Machine-learning estimates, not calculations

Formula & Theory & Remark & Work of separation [J/m²] \\
\hline
Pmmn RuB2(100) on P63/mmc Mg(0001) & estimated r2SCAN+rVV10 & - & 2.38 \\
orthorhombic BiTi8O7 (010) grown on tetragonal MnAl (001) & estimated r2SCAN+rVV10 & - & 2.42 \\
Fm-3m LaS(100) on F-43m GaAs(110) & estimated r2SCAN+rVV10 & this method failed a lab check: work of separation & 1.15 \\
tetragonal Hf2Ge (101) grown on oP10-CrB4 (100) & estimated r2SCAN+rVV10 & - & 4.19 \\
bcc Cs (110) grown on β-Ta2N (0001) & estimated r2SCAN+rVV10 & - & 1.32 \\
α-Co2Si (001) grown on CsCl-type PrMg (100) & estimated r2SCAN+rVV10 & - & 3.12 \\
hexagonal YGa2 (10-11) grown on cubic AlAs (110) & estimated r2SCAN+rVV10 & this method failed a lab check: work of separation & 1.47 \\
cubic NdSe (100) grown on tetragonal Ti4O5 (100) & estimated r2SCAN+rVV10 & - & 1.74 \\
brookite-structured TiO2 (001) covered by Pd (111) & estimated r2SCAN+rVV10 & this method failed a lab check: a work of adhesion's change between two substrates & 1.16 \\
cubic CsPbF3 (100) grown on SiO2 (100) (I-42d) & estimated r2SCAN+rVV10 & - & 1.03 \\
cubic Ir (111) grown on cubic HfRu (110) & estimated r2SCAN+rVV10 & - & 5.2 \\
α-Ti3SiC2 (0001) grown on cubic LaZn (110) & estimated r2SCAN+rVV10 & - & 3.02 \\
Ca(001) on TiN(001) (rock salt structure) & estimated r2SCAN+rVV10 & this method has passed no lab check, and failed one on pairs that react & 1.06 \\
ε-Ni3N (0001) grown on cubic AlP (111)A & estimated r2SCAN+rVV10 & this method failed a lab check: work of separation & 2.96 \\
P213 CoSi(111) on Pnnm RuAs2(010) & estimated r2SCAN+rVV10 & this method failed a lab check: work of separation & 3.04 \\
face-centered cubic Rh (111) grown on MgCu2-type ScNi2 (110) & estimated r2SCAN+rVV10 & - & 4.8 \\
La2O3 (0001) covered by Zn (0001) & estimated r2SCAN+rVV10 & this method failed a lab check: a work of adhesion's change between two substrates & 0.62 \\
cubic ScPtSb (100) grown on tetragonal TlInTe2 (211) & estimated r2SCAN+rVV10 & - & 1.02 \\
trigonal Ta2C (0001) grown on orthorhombic Ta5B6 (010) & estimated r2SCAN+rVV10 & - & 6.53 \\
monoclinic Ni3Sn4 (001) grown on Pu2C3-type Y2C3 (110) & estimated r2SCAN+rVV10 & - & 2.17 \\
hexagonal Mg (10-10) grown on tetragonal MnIr (101) & estimated r2SCAN+rVV10 & - & 2.69 \\
cubic Fe3O4 (111) grown on B2 HoHg (110) & estimated r2SCAN+rVV10 & - & 2.95 \\
Pm-3m YMg(110) on I-42d CuGaTe2(110) & estimated r2SCAN+rVV10 & this method failed a lab check: work of separation & 1.75 \\
Ag(001) on GaPO4(01−12) (berlinite structure) & estimated r2SCAN+rVV10 & this method failed a lab check: a work of adhesion's change between two substrates & 0.54 \\